Pr2O2S [P-3m1] / ML-r2SCAN meta-GGA / Tr(κ_L)/3 of the isotopically pure material at 300 K (BTE, r2SCAN functional): 14.5 W m-1 K-1
Cs2MoF6 [P4] / ML-HSE06 hybrid DFT / estimated electronic band gap: 2.42 eV
amorphous Ge18As17Si8Se57 / ML-r2SCAN+D3 (remark: a learned potential made the glass) / formation energy: -0.16 eV/atom
Zr2Nb3Zn6B2Ru15 [P-3m1], (10-10) slab / ML-r2SCAN meta-GGA / surface energy: 2.39 J/m^2
Pd [R-3m], dilute Hf impurity / ML-r2SCAN+rVV10 / solution energy relative to the elemental solute: -3.66 eV
Sr3CoP2CNCl6 [P-1], (01-1) surface, from the bulk band edges / ML-r2SCAN meta-GGA / VBM depth below vacuum: 5.60 eV
Td-WTe2/single-layer MoS2 / ML-r2SCAN+rVV10 with HSE06 band edges (remark: this method failed a lab check) / Φ_Bn: 0.52 eV
Yb8PtAl7Te8O48 [P312] / ML-HSE06 hybrid DFT / estimated electronic band gap: 2.13 eV
In2O3-GeO2-Nb2O5 glass (33.3 mol% GeO2 and 6.7 mol% Nb2O5, balance In2O3) / ML-r2SCAN+rVV10 (remark: a learned potential made the glass) / formation energy: -1.89 eV/atom
Ba2RuZn3 [R-3m], (11-23) surface / ML-r2SCAN meta-GGA / E_vac − E_F: 2.46 eV
HfTiZnSn2Ir8 [P-31m] / ML-r2SCAN meta-GGA / bulk modulus: 251 GPa
CrB(021) contact on cubic La2O3(110) / ML-r2SCAN+rVV10 with HSE06 band edges (remark: this method failed a lab check) / Φ_Bn: 1.42 eV
Si3As4 [P-43m], (210) slab / ML-r2SCAN meta-GGA / VBM depth below vacuum: 5.15 eV
NiAl(110) grown on BaSrTi2O6(110) [perovskite (100)] / ML-r2SCAN+rVV10 (remark: this method failed a lab check) / interface separation energy: 1.50 J/m^2
CaTe2O3 [Pnma] / ML-r2SCAN+rVV10 / Tr(κ_L)/3 of the isotopically pure material at 300 K (BTE, r2SCAN functional): 1.97 W m-1 K-1
Tb2CuGe2 [P4/mbm], (201) slab / ML-r2SCAN meta-GGA / E_vac − E_F: 3.70 eV
MnCo3C [Pm-3m] / ML-r2SCAN meta-GGA / electrical resistivity at 300 K: 35.7 micro-ohm cm
SnSe2(0001) grown on Cu2O(110) / ML-r2SCAN+rVV10 (remark: this method failed a lab check) / interface separation energy: 0.90 J/m^2
Sr2MgSb2 [P42/mcm], Sb vacancy (V_Sb) / ML-r2SCAN with HSE06 band edges (remark: further charges may be stable) / E(+1/0) - E_VBM: 1.13 eV
C10H7Br5O2 [Cc] / ML-HSE06 hybrid DFT / estimated electronic band gap: 4.26 eV
Sc3Pd4In [P4/mmm], (100) surface / ML-RPBE / energy of nitrogen adsorption with the revised Perdew–Burke–Ernzerhof (RPBE) functional: -1.29 eV
Cu2Ga3Ge5 [P-3m1] / ML-r2SCAN meta-GGA / estimated electronic band gap: 0.00 eV
H8C7Br3N [P21] / ML-r2SCAN+rVV10 / bulk modulus: 11.1 GPa
Ca2Sc2O5 [Pnma] / ML-r2SCAN, quasi-harmonic to first order / r²SCAN orientation-averaged coefficient of linear thermal expansion at 300 K: 9.9 ×10⁻⁶ K⁻¹
As4GeTe6S [P-3m1] / ML-r2SCAN+rVV10 / shear modulus: 26.4 GPa
Al2RuO5 [Cmcm], (011) surface / an ML model of the study of adsorption in HSE06 (starting from r2SCAN's structures) / E_ad of O using HSE06: 1.98 eV
Y4MgSc2Al [P4mm], Mg and Y on each other's sites, charge: 0 / ML-r2SCAN meta-GGA / energy cost of swapping two nearby atoms: 0.32 eV
Cd(H2AsO3)2·H2O [P-1], (20-1) surface, from the bulk band edges / ML-r2SCAN+rVV10 / VBM depth below vacuum: 7.42 eV
Ba4Sr2La3 [Ima2] / ML-r2SCAN meta-GGA / bulk modulus: 11.8 GPa
Se83As17 glass / an ML model of a learned potential / density: 4.15 g/cm3
LiZnTiVN4 [Pc], (10-1) slab / ML-r2SCAN meta-GGA / surface energy: 1.52 J/m^2
In4Sn3 [P21/m], (010) slab / ML-r2SCAN meta-GGA / E_vac − E_F: 4.07 eV